Machine-learning estimates, not calculations

We ran ML-HSE06 on the Sr_Al substitutional defect adjacent to the Li-on-Al substitution in corundum (Al2O3) (remark: shallow levels aren't counted) and found that its -2/-3 thermodynamic level below the CBM is 5.45 eV.
We ran estimated HSE06 on interstitial C immediately neighbouring Mg on the Si sublattice in beta-Si3N4 (remark: shallow levels aren't counted) and found that its transition level below conduction band (-1/-2) is 2.31 eV.
When interstitial O and the Li-on-W substitution side by side in 2H-WS2 is calculated with ML-predicted HSE06 (remark: shallow levels aren't counted), the charge transition level (0/-1) below the conduction band minimum is 1.23 eV.
When Sr substituting for Zr in the first coordination shell of Ge occupying one Zr site in Hf0.5Zr0.5O2 in hafnia's polar orthorhombic form, with Hf and Zr in alternate (001) planes is calculated with ML-predicted HSE06 (remark: shallow levels aren't counted), the E_C − ε(-2/-4) is 1.01 eV.
We ran ML-estimated HSE06 on Sn on Ga's site next to interstitial Be in zinc-blende GaAs in F-43m (remark: shallow levels aren't counted) and found that its charge transition level (+3/+1) below the conduction band minimum is 0.78 eV.
We ran ML-predicted HSE06 on the Ta_Y substitutional defect immediately neighbouring the Fe-on-Y substitution in cubic Y2O3 in Ia-3 (remark: shallow levels aren't counted) and found that its energy of the +1/0 transition below the conduction band bottom is 1.12 eV.